Surrogate-model predictions (not calculations):

ML-r²SCAN predicts that Li2Co2Be2B5 (Fmmm) has an estimated Eg of 0.0 eV.